# Properties predicted by machine learning (not simulated directly)

We ran ML-r2SCAN+U on the (111̄) surface of BaSbF₆ (space group C2/m) (from the bulk band edges) and found that its E_vac − E_VBM is 6.05 eV.

We ran ML-HSE06 + spin-orbit coupling on Si0.96875Sn0.03125/Ge on Si0.75Ge0.25(001) (remark: this method failed a lab check) and found that its electron barrier from Si₀.₉₆₈₇₅Sn₀.₀₃₁₂₅ into Ge is 0.49 eV.

When non-crystalline SiAsSe (atomic ratio Si:As:Se = 31:23:46) is calculated with ML-HSE06 hybrid DFT (remark: a learned potential made the glass), the estimated energy gap excluding band tails is 2.49 eV.

When TiNiGaMn (space group Pmmm) is calculated with ML-r2SCAN meta-GGA, the free-carrier plasma frequency is 3.39 eV.

We ran ML-r2SCAN+rVV10 on amorphous Au69Bi20La11 oxynitride with 24% N (remark: a learned potential made the glass) and found that its formation energy per atom (E_form) is -1.03 eV per atom.

We ran ML-r2SCAN+rVV10 on the Cr(110)/B₂O₃(011̄1) interface (remark: this method failed a lab check) and found that its work of interfacial separation per unit area is 0.79 J m-2.

When non-crystalline Si–Al–O–N (27.2 at.% Si, 12.8 at.% Al, 33 at.% O and 27 at.% N) is calculated with ML-r2SCAN with HSE06's shift (remark: a learned potential made the glass; this method failed a lab check), the estimated Tauc gap energy ET is 5.25 eV.

We ran ML-r2SCAN meta-GGA on InGaP₂(110) covered by AuPb₃ and found that its γ_int is 0.56 J m-2.